Estimated by a model fitted to DFT

With ML-estimated r²SCAN+rVV10, we obtain for the Pd5B2(100)/Ru(10-10) interface a work of separation of 4.16 J m-2. Calculations on the TmMg(100)/MgAl2C2(10-11) interface with ML-estimated r²SCAN+rVV10 (remark: this method failed a lab check: work of separation) yield a work of separation of 1.99 J m-2.